Compound & Symmetry & Theory & Result \\
\hline
LiPd$_{2}$Ag$_{3}$ & No. 65 & ML-DFT-r2SCAN & density 9.6 g/cm³ \\
Y$_{6}$Ti$_{2}$Mn$_{2}$Fe$_{11}$Ag$_{3}$ & No. 160 & ML-DFT-r2SCAN & Young's modulus 110 GPa \\